{"formula": "PtAu on a-SiO2", "xc": "ML-r²SCAN", "remark": "a learned potential made the glass; this method failed a lab check", "Φm,eff [eV]": 4.99}